Predictions of a model fitted to DFT for real and hypothetical materials

With ML-r2SCAN with HSE06 band edges, we obtain for the interface between Ni₂Ge and SiGe(100) (remark: this method failed a lab check) an n-type SBH of 0.70 eV.